Estimates, from a fitted model

For each compound: ML-estimated lattice parameter [angstroms]; ML-estimated thermal conductivity [W m⁻¹ K⁻¹]; ML-estimated hardness [GPa]; ML-estimated modulus of elasticity [gigapascals]
Rb2MgGe (space group P63/mmc): 5.555, 1.10, 1.0, 17.8
V0.87Sc0.13O2 (space group P4_2/mnm): 5.881, 2.80, 10, 189
LuFe1.81Ni0.19Sn2 (space group I4/mmm): 4.815, 6.0, 4.0, 111
Ba2InClO3 (space group P4/nmm): 4.284, 2.07, 3.1, 89
Ba4P2O (space group I4/mmm): 5.032, 0.85, 2.4, 57
Fe2Eu3TaO9 (space group Pm-3m): 4.869, 2.68, 9, 181
Cs2MnH4 (space group P4_2/mnm): 7.30, 1.50, 1.4, 21.0
SrInAlS4 (space group P3m1): 7.77, 1.19, 2.6, 54